Properties predicted by machine learning for materials that may not exist:

Q: What does ML-r2SCAN+rVV10 give for ScZnBi (F-43m)?
A: The estimated band gap is 0.00 eV.

Q: What does ML-DFT (r2SCAN) give for CsRb7Au2O (Pm)?
A: The estimated band gap is 0.00 eV.

Q: What does ML-DFT (r2SCAN) give for LuCuY (P-62m)?
A: The estimated band gap is 0.00 eV.

Task: estimate the ML-DFT (r2SCAN) result for HfSc3Si2Ge2B8 (P4/mmm).
Answer: estimated band gap 0.00 eV

Q: What does ML-r2SCAN+rVV10 give for Ca7Ga4Ni3 (P4/nmm)?
A: The estimated band gap is 0.00 eV.

Q: What does ML-r2SCANh give for Ag2HfTiO5 (Cmm2)?
A: The estimated band gap is 2.68 eV.

Task: estimate the ML-r2SCAN+U result for NiPb2F6 (Pa-3).
Answer: estimated band gap 4.71 eV

Task: estimate the ML-DFT (r2SCAN) result for KSbSeS (P21/m).
Answer: estimated band gap 1.26 eV